Surrogate-model predictions for real and hypothetical materials (not first-principles results)

According to ML-r²SCAN, quasi-harmonic to first order, tetragonal NbFe4Sn2Mo [I-42d] has a mean linear thermal expansion coefficient at 300 K from r2SCAN of 10.1 ppm/K.
At the ML-DFT (r2SCAN) level, triclinic Zn12CoNiPt2Rh3 [P-1] shows a ΔE_f of -0.33 eV/atom.
At the ML-r²SCAN with HSE06 band edges level, the ScPd/diamond(001) metal-semiconductor junction (remark: this method failed a lab check) shows an electron injection barrier of 4.31 eV.
According to ML-hybrid DFT (HSE06), a Br-on-O substitution (Br_O) in monoclinic Ge(SeO3)2 [P21/c] (remark: further charges may be stable) has a trap level E_t − E_v (0/−1) of 4.16 eV.
At the ML-r²SCAN+rVV10 with HSE06 band edges level, a Fe-on-As substitution (Fe_As) in monoclinic K3Al2As3 [P21/m] (remark: further charges may be stable) shows a trap level E_t − E_v (0/−1) of 1.07 eV.
According to ML-r²SCAN+rVV10, hexagonal Ru(10-11) covered by hexagonal Ti(10-10), lattice match 2 (remark: this method failed a lab check) has a work of interfacial separation of 6.00 J m-2.
According to ML-r²SCAN+rVV10, orthorhombic Cu16Zn7SnGe8S32 [Cmcm] has a κ_L (avg., isotopically pure, 300 K, r2SCAN-BTE) of 4.1 W m⁻¹ K⁻¹.
At the ML-r²SCAN+rVV10 with HSE06 band edges level, a N-on-Sn substitution (N_Sn) in orthorhombic SnTe [Pnma] (Δμ at the growth limit of lowest defect ΔH_f) (remark: further charges may be stable) shows a formation energy ΔE_f with the Fermi level at the center of the bandgap of 2.84 eV.
At the ML-DFT (r2SCAN) level, amorphous Zn53Sn21Ge16Hf10 oxide (remark: a learned potential made the glass) shows an ε_s of 13.7.
According to ML-r²SCAN+rVV10, tetragonal TaO2(110) covered by orthorhombic Sr2PdO3(001) (remark: this method failed a lab check) has a work of interfacial separation of 1.09 J m-2.
According to ML-DFT (r2SCAN), a (100) slab of monoclinic TlAl3O6 [P21] has a γ_surf of 1.33 J m-2.
According to ML-DFT (r2SCAN), DyHfN2I [P3m1] has a conduction-band effective mass of 0.61 mₑ.
At the ML-hybrid DFT (HSE06) level, hexagonal InTaS2 [P63/mmc] shows an estimated band gap E_g of 0.00 eV.
According to ML-hybrid DFT (HSE06), rhombohedral PbAg2I6 [R-3] has an estimated band gap E_g of 0.27 eV.
According to ML-DFT (r2SCAN), tetragonal ordered ZnS0.8Se0.2 [I-4] has an incompressibility of 75 GPa.
At the ML-r²SCAN+rVV10 level, rhombohedral BaTi(AlO3)2 [R-3] shows an incompressibility of 105 GPa.
At the ML-DFT (r2SCAN) level, NaBO2 [R-3c] shows a ΔE_f of -2.42 eV/atom.
According to ML-r²SCAN+rVV10, tetragonal InGaP2(001) [zincblende (100)] covered by trigonal SrZn2P2(0001) (remark: this method failed a lab check) has a work of interfacial separation of 1.19 J m-2.
At the ML-DFT (r2SCAN) level, hexagonal TiPdGe [P-62m] shows an estimated band gap E_g of 0.00 eV.
According to ML-r²SCAN with HSE06 band edges, the Po vacancy (V_Po) in monoclinic ZnBi2PoO6 [P21/c] (Δμ at the growth limit of lowest defect ΔH_f) (remark: further charges may be stable) has a formation energy ΔE_f with the Fermi level at the center of the bandgap of 0.19 eV.
At the ML-r²SCAN and r²SCAN+rVV10 level, cubic Rb2SeCl6 [Fm-3m] shows a low-frequency dielectric constant of 7.0.
At the ML-r²SCAN+rVV10 with HSE06 band edges level, the Ta2Se/1L ZrSe2 contact (remark: this method failed a lab check) shows an electron injection barrier of 0.21 eV.
At the ML-r²SCAN+rVV10 level, monoclinic K2CS3 [P21/c] (remark: without LO-TO splitting) shows a highest optical phonon frequency at Γ of 981 cm⁻¹.
At the ML-DFT (r2SCAN) level, the neutral Au vacancy (V_Au) in tetragonal YAu2In [I-4] (Au-rich chemical potentials) shows a formation energy of 1.01 eV.
At the ML-DFT (r2SCAN) level, monoclinic Ti3NiAg2Se2S6 [Pm] shows a shear modulus G of 21.6 GPa.
At the ML-DFT (r2SCAN) level, Co3Ca/a-HfO2, with 2 interfacial O atoms per nm² (remark: a learned potential made the glass) shows an unrelaxed work of separation of 2.88 J m-2.
At the ML-RPBE level, a (131) slab of monoclinic Ba2Al2Si3 [C2/m] shows an E_ad of C using RPBE of 2.74 eV.
According to ML-r²SCAN+rVV10 with HSE06 band edges, tetragonal Ba2CaWO6(101) deposited on cubic Mg2Si(110) has a hole barrier from Ba2CaWO6 into Mg2Si of -3.32 eV.
At the ML-DFT (r2SCAN) level, NbNiPt6 [Fmmm] shows a ΔE_f of -0.41 eV/atom.
At the ML-DFT (r2SCAN) level, Sm2HfV2CoPd2O13 [P-1] shows an optical dielectric constant of 6.69.
According to ML-r²SCAN with HSE06 band edges, a Ba antisite on the I site (Ba_I) in cubic Cs2BaI4 [P-43m] (Δμ at the growth limit of lowest defect ΔH_f) (remark: further charges may be stable) has a formation energy ΔE_f with the Fermi level at the center of the bandgap of 0.96 eV.
At the ML-r²SCAN+U level, Ti6O7 [R-3] shows an estimated band gap E_g of 0.04 eV.